Machine-learning estimates, not calculations

With ML-predicted HSE06, we obtain for Cu on In's site next to N on P's site in zinc-blende InP a fixed-charge binding energy for Cu_In(-1) + N_P(0) → Cu_In–N_P(-1) of 0.06 eV.
With ML-HSE06, we obtain for N on the O sublattice in the first coordination shell of Li on the Zr sublattice in monoclinic ZrO2 (remark: shallow levels aren't counted) an energy of the -2/-4 transition above the valence band top of 2.88 eV.
With ML-estimated HSE06, we obtain for an extra, interstitial Ga atom beside Y in place of one Ga atom in β-Ga2O3 a binding energy (positive if they attract) (Y_Ga(0) + Ga_i(+1) → Y_Ga–Ga_i(+1)) of 0.23 eV.
With estimated HSE06, we obtain for the first-neighbour pair formed by an interstitial Co atom and Ga at an interstitial site in wurtzite GaN (P63mc) an energy gain upon Co_i(+2) + Ga_i(+3) → Co_i–Ga_i(+5) of -1.94 eV.